Estimates from a network trained on simulations for known or invented materials (not calculations).

Hf<sub>2</sub>ZnN (space group Cmcm) by ML-r2SCAN meta-GGA -> plasma frequency 3.52 eV
Y<sub>3</sub>Mg<sub>4</sub>Zn<sub>18</sub>Pt<sub>3</sub> (space group P2) by ML-r2SCAN meta-GGA -> plasma frequency 3.50 eV
amorphous Ge<sub>0.14</sub>Sb<sub>0.61</sub>Se<sub>0.25</sub> by ML-r²SCAN+rVV10 (remark: a learned potential made the glass) -> formation energy 0.02 eV/atom
NbRh on amorphous ZrO2 with 2 O/nm² between them by ML-r2SCAN meta-GGA (remark: a learned potential made the glass) -> unrelaxed work of separation 3.58 J/m²
amorphous Si<sub>0.06</sub>As<sub>0.42</sub>Sb<sub>0.07</sub>Te<sub>0.15</sub>Se<sub>0.3</sub> by an ML model of a learned potential -> density 4.55 g/cm³
Ti<sub>4</sub>Co<sub>2</sub>Ir<sub>3</sub> (space group C2/m) by ML-r2SCAN meta-GGA -> plasma frequency 2.66 eV
Si<sub>x</sub>Ti<sub>1−x</sub>O<sub>2</sub> (x = 0.7)/Ge gate stack by ML-r²SCAN with hybrid band edges (remark: a learned potential made the glass; this method failed a lab check) -> electron barrier 2.54 eV
C7H9Br4Ba2NO (space group P-1), (-111) surface, from the bulk band edges by ML-HSE06 hybrid DFT -> ionization potential 6.86 eV
Ca<sub>2</sub>In<sub>10</sub>Ni<sub>3</sub>As<sub>5</sub>Se<sub>10</sub> (space group P-1), (0 1 1) face by ML-r²SCAN+rVV10 -> ionization potential 4.99 eV
LiGaGeO4 (space group I-4), (112) surface by ML-r2SCAN meta-GGA -> surface energy 1.32 J/m²
HfTi<sub>2</sub>CN<sub>2</sub> (space group P-42m), (0 0 1) face by ML-RPBE -> adsorption energy of H by RPBE 0.24 eV
a-Ti0.57Y0.22B0.21O1.78 by ML-r²SCAN with HSE06's shift (remark: a learned potential made the glass; this method failed a lab check) -> predicted Tauc gap 4.22 eV